Estimated by a model fitted to DFT

ML-predicted r2SCAN+rVV10 predicts that a FeRh(100) (Pm3̄m)/HfMo₂(100) (Fd3̄m) junction has a work of separation per unit area of 4.4 J/m2.

ML-predicted r2SCAN+rVV10 predicts that a ZrTe₅(010) (Cmcm)/Nd₂O₃(0001) (P3̄m1) junction (remark: this method failed a lab check: work of separation) has a work of separation per unit area of 0.3 J/m2.

ML-predicted r2SCAN+rVV10 predicts that a Bi₂TeO₅(100) (Aem2)/BaMoO₄(001) (I4₁/a) junction has a work of separation per unit area of 0.5 J/m2.

ML-predicted r2SCAN+rVV10 predicts that a LaRh₂(111) (Fd3̄m)/TiAl₃(001) (I4/mmm) junction has a work of separation per unit area of 3.1 J/m2.

ML-predicted r2SCAN+rVV10 gives Pnma CoB(001) on Fm-3m NbN(100) a work of separation per unit area of 3.1 J/m2.

ML-predicted r2SCAN+rVV10 gives a Ti₂GaC(0001) (P6₃/mmc)/Pm(0001) (P6₃/mmc) junction a work of separation per unit area of 3.1 J/m2.

ML-predicted r2SCAN+rVV10 gives P63/mmc NiSb(0001) on Imm2 Cu2SnTe3(101) a work of separation per unit area of 2.1 J/m2.

ML-predicted r2SCAN+rVV10 gives Cmcm YSi(010) on P4/mbm Mo3B2(100) a work of separation per unit area of 2.8 J/m2.

ML-predicted r2SCAN+rVV10 predicts that a V₃B₄(001) (Immm)/ZnGeP₂(100) (I4̄2d) junction (remark: this method failed a lab check: work of separation) has a work of separation per unit area of 2.9 J/m2.

ML-predicted r2SCAN+rVV10 gives P63/mmc AuSn(10-10) on P21/c Ca3WO6(001) (remark: this method failed a lab check: work of separation) a work of separation per unit area of 0.9 J/m2.

ML-predicted r2SCAN+rVV10 gives a PtGe₂(101) (Pnnm)/TmTl(111) (Pm3̄m) junction a work of separation per unit area of 2.5 J/m2.

ML-predicted r2SCAN+rVV10 predicts that a MoO₃(100) (Pnma)/NaMgAs(101) (P4/nmm) junction has a work of separation per unit area of 1 J/m2.

ML-predicted r2SCAN+rVV10 gives Fm-3m Co2MnSn(100) on R-3m KLaO2(10-14) (remark: this method failed a lab check: work of separation) a work of separation per unit area of 1.3 J/m2.

ML-predicted r2SCAN+rVV10 predicts that a Bi₂Te₃(0001) (R3̄m)/Ca₂PI(0001) (R3̄m) junction has a work of separation per unit area of 0.2 J/m2.

ML-predicted r2SCAN+rVV10 gives P21212 Pd7Se4(010) on F-43m LiZnN(100) (remark: this method failed a lab check: work of separation) a work of separation per unit area of 1.9 J/m2.

ML-predicted r2SCAN+rVV10 predicts that a FeAs₂(010) (Pnnm)/ZrO₂(001) (P4₂/nmc) junction has a work of separation per unit area of 0.8 J/m2.